According to ML-optB86b-vdW, LaY3Hf2F20 [F-43m] has a formation energy of -3.89 eV per atom.

At the ML-DFT-r2SCAN level, manganese rhodium oxide (MnRhO4) [P21/c, #14] shows a formation energy of -1.43 eV per atom.